A fitted model's guesses for real and hypothetical materials (not simulated directly):

hexagonal La23Ti in P63/mcm
functional: ML-r²SCAN
elastic anisotropy (universal index): 0.45

cubic Hf3ZrN in Pm-3m
functional: ML-r²SCAN
elastic anisotropy (universal index): 0.31

monoclinic CaNa2SnF8 in P2/m
functional: ML-r²SCAN
elastic anisotropy (universal index): 1.80

tetragonal SmCu4Au8 in I4/mmm
functional: ML-r²SCAN
elastic anisotropy (universal index): 0.65

La2AgZn in Fm-3m
functional: ML-r²SCAN
elastic anisotropy (universal index): 0.49

cubic Ba2PdS4 in Fd-3m
functional: ML-r²SCAN
elastic anisotropy (universal index): 1.42

tetragonal La2Y6Hf28CuPt3 in P4mm
functional: ML-r²SCAN
elastic anisotropy (universal index): 0.30

orthorhombic MgPdPtAu in Pmmm
functional: ML-r²SCAN
elastic anisotropy (universal index): 0.94

monoclinic FrP2IO8 in C2/m
functional: ML-r²SCAN
elastic anisotropy (universal index): 1.70

orthorhombic Nb3C4 in Immm
functional: ML-r²SCAN
elastic anisotropy (universal index): 0.276

orthorhombic Zr3B4 in Immm
functional: ML-r²SCAN
elastic anisotropy (universal index): 0.135

orthorhombic C6H8BrN in Pnma
functional: ML-r²SCAN
elastic anisotropy (universal index): 2.74

orthorhombic Ta3AlN in Cmcm
functional: ML-r²SCAN
elastic anisotropy (universal index): 0.87

tetragonal Au5GeSb4 in I4/mmm
functional: ML-r²SCAN
elastic anisotropy (universal index): 6.7

Ho8P3AsS4 in R-3m
functional: ML-r²SCAN
elastic anisotropy (universal index): 0.61

monoclinic Cs3TaGa3Co3S13 in C2/c
functional: ML-r²SCAN+rVV10
elastic anisotropy (universal index): 1.95

tetragonal Zr2CuPS4 in I-4
functional: ML-r²SCAN
elastic anisotropy (universal index): 0.58

hexagonal Ba3SrVS27 in P63/mmc
functional: ML-r²SCAN
elastic anisotropy (universal index): 0.47

tetragonal ordered La4As0.5P2.5 in P-4m2
functional: ML-r²SCAN
elastic anisotropy (universal index): 0.30

tetragonal Y5Pd2Pt in I4/mcm
functional: ML-r²SCAN
elastic anisotropy (universal index): 1.02

trigonal Mn2Zn3Cd2Se4S3 in P3m1
functional: ML-r²SCAN
elastic anisotropy (universal index): 0.41

monoclinic Y4Ca3Ni2 in P2/m
functional: ML-r²SCAN
elastic anisotropy (universal index): 0.67

tetragonal La4GeZn5 in P4/mmm
functional: ML-r²SCAN
elastic anisotropy (universal index): 0.80

orthorhombic BaHf9Fe2Mo24 in Imma
functional: ML-r²SCAN
elastic anisotropy (universal index): 0.41